Wherever a method is named below, the value is a machine-learned estimate of what it would give, not a calculation or measurement. Some random noise has been added.

In the ML-r²SCAN+rVV10 description of Rh(111) on LiF(001) with O at an areal density of 8.1 nm^-2 trapped beneath the film (remark: this method failed a lab check: a work of adhesion's change between two substrates), the relaxed work of separation is about 0.4 J m⁻².
According to ML-DFT-HSE06, the E_bind (neutral pair from neutral constituents, positive = bound) for the Nb_Y–Sb_O pair in C-type Y2O3 equals 4.1 eV.
ML-DFT-r2SCAN | Sn(100) deposited over O at 0.92 monolayer coverage on B-terminated ScB$_2$(0001) (remark: not checked against measurements) | separation energy per unit area (after relaxation, impurity kept on the side that minimizes the energy) | 0.52 J m⁻²
This section concerns In substituting for Si at the junction of Mo$_3$P (relaxed from COD 4333614) and Si(111) (remark: an idealized interface), whose segregation energy (final minus initial energy as the dopant leaves the semiconductor interior for the best interface site) in ML-DFT-r2SCAN is about -1.1 eV.
Note on Al$_3$Sc(111) on C49-structured TiSi$_2$(010) with 0.44 ML of N where the two meet (remark: this method has passed no lab check, and failed one on pairs that react): relaxed work of adhesion with ML-r²SCAN+rVV10 is 1.8 J m⁻².
The table lists the ML-DFT-r2SCAN dopant segregation energy (positive if the dopant prefers the semiconductor interior to every interface site) for Pd at an interstitial site at the plane of contact between a-Al$_2$Ti$_2$O$_7$ and Si(100) (remark: an idealized interface; a learned potential made the glass) as -0.28 eV.
The ML-DFT-r2SCAN functional places the interfacial work of separation (both surfaces relaxed, impurity retained by the one that binds it more strongly) for the Ag(111)-on-PtCoO$_2$(01$\bar{1}$2) interface carrying 12.7 atoms/nm² of B (remark: not checked against measurements) at 0.91 J m⁻².
ML-DFT-HSE06 | substitutional Pd on the Ge site complexed with a Mn interstitial in zinc-blende Si0.5Ge0.5 (alloy with ordered site occupancy) | binding energy Eb for neutral defects (isolated defects minus complex) | 1.8 eV
We report the ML-DFT-r2SCAN energy of segregation (dopant at the optimal interface site minus dopant in the semiconductor) for a single Au interstitial at the interface that Si(100) forms with Nb$_3$Ge (A15) (remark: an idealized interface) as -3.6 eV.
What does ML-DFT-HSE06 give for the interstitial detachment energy (cost of moving the added interstitial far from the cluster, all species neutral) of one Al atom in an interstitial position added to the vacancy-dopant cluster Se4V in diamond cubic Si (Fd-3m)? 0.1 eV.
With the ML-DFT-HSE06 functional, the total binding energy (energy released on assembling the neutral cluster from isolated neutral defects) for a cluster of two As and one S substituted next to a vacancy in diamond-cubic Ge (Fd-3m) works out to 5.28 eV.
Going by ML-DFT-r2SCAN, the segregation energy per dopant atom for one Au atom in an interstitial position placed at the Mo$_3$Si-on-Si(111) interface (remark: an idealized interface) should be -2.09 eV.
Estimated work of separation (relaxed, with the impurity staying on whichever surface gives the lower energy) for an interface holding 1.2e15 Zr atoms per square centimetre between TiAl(101) and Al-terminated Ti$_2$AlN(0001) (remark: this method has passed no lab check, and failed one on pairs that react) (ML-r²SCAN+rVV10): about 3.5 J m⁻².
